{"formula": "cubic RhSi(100) contact on tetragonal CdZnTe2(001) [zincblende (100)]", "xc": "ML-r²SCAN+rVV10 with HSE06 band edges", "remark": "this method failed a lab check", "n-type Schottky barrier height [eV]": 0.8}
{"formula": "antifluorite Ir2P(100) contact on cubic InSb(110)", "xc": "ML-r²SCAN+rVV10 with HSE06 band edges", "remark": "this method failed a lab check", "n-type Schottky barrier height [eV]": -0.2}
{"formula": "bcc W(110) contact on rhombohedral AgInO2(01-12)", "xc": "ML-r²SCAN+rVV10 with HSE06 band edges", "remark": "this method failed a lab check", "n-type Schottky barrier height [eV]": -0.2}
{"formula": "tetragonal TaMoN(001) contact on orthorhombic InGaN2(100) [wurtzite (11-20)]", "xc": "ML-r²SCAN+rVV10 with HSE06 band edges", "remark": "this method failed a lab check", "n-type Schottky barrier height [eV]": -0.1}
{"formula": "hexagonal WN(10-12) contact on orthorhombic Ba2ZnSb2(010)", "xc": "ML-r²SCAN+rVV10 with HSE06 band edges", "remark": "this method failed a lab check", "n-type Schottky barrier height [eV]": 0.2}
{"formula": "tetragonal CoPt(001) contact on perovskite YScO3(100)", "xc": "ML-r²SCAN+rVV10 with HSE06 band edges", "remark": "this method failed a lab check", "n-type Schottky barrier height [eV]": 2.4}
{"formula": "orthorhombic Co2Si(101) contact on rhombohedral RbDyO2(10-14)", "xc": "ML-r²SCAN+rVV10 with HSE06 band edges", "remark": "this method failed a lab check; 4f levels left out", "n-type Schottky barrier height [eV]": 1.9}
{"formula": "cubic CoSi(100) contact on cubic BaZrO3(100)", "xc": "ML-r²SCAN+rVV10 with HSE06 band edges", "remark": "this method failed a lab check", "n-type Schottky barrier height [eV]": 1.5}
{"formula": "tetragonal CoPt(001) contact on cubic CuI(110)", "xc": "ML-r²SCAN+rVV10 with HSE06 band edges", "remark": "this method failed a lab check", "n-type Schottky barrier height [eV]": 1.5}
{"formula": "cubic Fe4N(100) contact on hexagonal MgTe(11-20)", "xc": "ML-r²SCAN+rVV10 with HSE06 band edges", "remark": "this method failed a lab check", "n-type Schottky barrier height [eV]": 1.3}
{"formula": "cubic YZn(111) contact on cubic SrS(100)", "xc": "ML-r²SCAN+rVV10 with HSE06 band edges", "remark": "this method failed a lab check", "n-type Schottky barrier height [eV]": 0.4}
{"formula": "P4/nmm HfSiS(001) on Ia-3 Mg3P2(110)", "xc": "ML-r²SCAN+rVV10 with HSE06 band edges", "remark": "this method failed a lab check", "n-type Schottky barrier height [eV]": 1.1}
{"formula": "CsCl-type HoHg(110) contact on hexagonal LaSeF(0001)", "xc": "ML-r²SCAN+rVV10 with HSE06 band edges", "remark": "this method failed a lab check; 4f levels left out", "n-type Schottky barrier height [eV]": -0.2}
{"formula": "hexagonal NbN(10-11) contact on cubic BaSnO3(100)", "xc": "ML-r²SCAN+rVV10 with HSE06 band edges", "remark": "this method failed a lab check", "n-type Schottky barrier height [eV]": -0.8}
{"formula": "cubic MgAu(110) contact on orthorhombic Sb2Se3(100)", "xc": "ML-r²SCAN+rVV10 with HSE06 band edges", "remark": "this method failed a lab check", "n-type Schottky barrier height [eV]": 0.3}
{"formula": "P63/mmc NiAs(10-10) on R3m GeTe(11-20)", "xc": "ML-r²SCAN+rVV10 with HSE06 band edges", "remark": "this method failed a lab check", "n-type Schottky barrier height [eV]": 0.7}
{"formula": "cubic TaN(100) contact on wolframite InNbO4(010)", "xc": "ML-r²SCAN+rVV10 with HSE06 band edges", "remark": "this method failed a lab check", "n-type Schottky barrier height [eV]": 0.7}
{"formula": "Im-3m K(110) on P-3m1 SrMg2Sb2(10-11)", "xc": "ML-r²SCAN+rVV10 with HSE06 band edges", "remark": "this method failed a lab check", "n-type Schottky barrier height [eV]": 0.2}
{"formula": "bcc Nb(110) contact on tetragonal AgGaS2(101)", "xc": "ML-r²SCAN+rVV10 with HSE06 band edges", "remark": "this method failed a lab check", "n-type Schottky barrier height [eV]": 0.6}
{"formula": "tetragonal CrO2(100) contact on cubic SiGe(110)", "xc": "ML-r²SCAN+rVV10 with HSE06 band edges", "remark": "this method failed a lab check", "n-type Schottky barrier height [eV]": 0.9}
{"formula": "orthorhombic W2C(101) contact on cubic InAs(111)A", "xc": "ML-r²SCAN+rVV10 with HSE06 band edges", "remark": "this method failed a lab check", "n-type Schottky barrier height [eV]": -0.2}
{"formula": "Fm-3m NbN(100) on P42/mnm GeO2(100)", "xc": "ML-r²SCAN+rVV10 with HSE06 band edges", "remark": "this method failed a lab check", "n-type Schottky barrier height [eV]": -0.1}
{"formula": "monoclinic NbAs2(10-1) contact on orthorhombic SrZrO3(001)", "xc": "ML-r²SCAN+rVV10 with HSE06 band edges", "remark": "this method failed a lab check", "n-type Schottky barrier height [eV]": 1.7}
{"formula": "rutile IrO2(110) contact on rhombohedral NaTlO2(10-14)", "xc": "ML-r²SCAN+rVV10 with HSE06 band edges", "remark": "this method failed a lab check", "n-type Schottky barrier height [eV]": -0.3}
{"formula": "tetragonal Ir3Si(101) contact on cubic SiC2N4(111)", "xc": "ML-r²SCAN+rVV10 with HSE06 band edges", "remark": "this method failed a lab check", "n-type Schottky barrier height [eV]": 3.3}
{"formula": "tetragonal CoPt(001) contact on chalcopyrite-type CuPN2(110), coincidence cell 2", "xc": "ML-r²SCAN+rVV10 with HSE06 band edges", "remark": "this method failed a lab check", "n-type Schottky barrier height [eV]": 2.0}
{"formula": "cubic TiN(100) contact on α-Cr2O3(0001)", "xc": "ML-r²SCAN+rVV10 with HSE06 band edges", "remark": "this method failed a lab check", "n-type Schottky barrier height [eV]": 1.3}
{"formula": "CsCl-type SmRh(111) contact on cubic CdSe(100)", "xc": "ML-r²SCAN+rVV10 with HSE06 band edges", "remark": "this method failed a lab check; 4f levels left out", "n-type Schottky barrier height [eV]": 0.0}
{"formula": "cubic NbO(100) contact on monoclinic AsS2(100)", "xc": "ML-r²SCAN+rVV10 with HSE06 band edges", "remark": "this method failed a lab check", "n-type Schottky barrier height [eV]": 1.2}
{"formula": "monoclinic NbSe3(001) contact on trigonal Sm2O2Se(01-11)", "xc": "ML-r²SCAN+rVV10 with HSE06 band edges", "remark": "this method failed a lab check; 4f levels left out", "n-type Schottky barrier height [eV]": 2.2}
{"formula": "cubic LaRh2(110) contact on monoclinic HfO2(11-1)", "xc": "ML-r²SCAN+rVV10 with HSE06 band edges", "remark": "this method failed a lab check", "n-type Schottky barrier height [eV]": 1.7}
{"formula": "hexagonal C(0001) contact on tetragonal Ba2CaWO6(101), coincidence cell 3", "xc": "ML-r²SCAN+rVV10 with HSE06 band edges", "remark": "this method failed a lab check", "n-type Schottky barrier height [eV]": 3.6}